Cs<sub>2</sub>Sb<sub>0.71</sub>AgBi<sub>0.29</sub>Br<sub>6</sub> (Fm-3m, no. 225): ML-estimated band gap energy = 2.26 eV

Short answer: ML-estimated band gap E_g of K<sub>2</sub>ZnSe<sub>8</sub>Ge<sub>3</sub> is 2.3 eV.

Yes — the room-temperature ML-estimated band gap of Sr<sub>3</sub>SmRhO<sub>5.52</sub>B<sub>0.48</sub> is 2.1 eV.

Ba<sub>3</sub>V<sub>1.2</sub>In<sub>2</sub>P<sub>2.8</sub>O<sub>16</sub> / ML-estimated energy gap / 3.2 eV

entry: Ge<sub>0.9</sub>Sn<sub>0.1</sub>S | ML-estimated fundamental band gap | 1.19 eV

Ho0.4Al1.6SiO5 (P-1) has an ML-estimated band gap that is 8.32 eV.

In BeGeH2O4, ML-estimated bandgap is 5.8 eV.

Yb<sub>2</sub>BaS<sub>4</sub> exhibits an ML-estimated band gap of 2.50 eV.